formula	symmetry	case	method	result
Li2Fe12Sn7	P-6	-	ML-DFT (r2SCAN)	formation energy per atom 0.12 eV atom⁻¹
Cu2 Hf1 Mg2 S5	C2/m, No. 12	T/K = 300	ML-DFT (r2SCAN)	κ$_L$ (isotopically pure) 2.12 W/m·K